Rh(001) on PbWO4(101) (scheelite structure); ML-r2SCAN+rVV10 with HSE06 band edges; electron barrier: 2.2 eV
ruthenium aluminide (110)–lanthanum scandate (001) interface; ML-r2SCAN+rVV10 with HSE06 band edges; electron barrier: 2.4 eV